Estimates for ideal, clean interfaces

F-43m CdTe(110) on R-3m SrCN2(01-12) by ML-predicted r2SCAN+rVV10 → work of separation 0.4 J/m²